Machine-learning estimates, not calculations

monoclinic zirconium dioxide, vacancy–nitrogen complex (V_Zr–N_O); surrogate hybrid DFT (HSE06) (remark: shallow levels aren't counted); transition level below conduction band (-2/-3): 2.31 eV
monoclinic HfO2 (P21/c), vacancy of Hf next to interstitial Cu; ML-estimated hybrid DFT (HSE06) (remark: shallow levels aren't counted); transition level above valence band (+1/-1): 1.42 eV
4H-SiC (P63mc), Y on Si's site next to interstitial N; ML-hybrid DFT (HSE06); binding energy (positive if they attract) (between neutral defects): 1.5 eV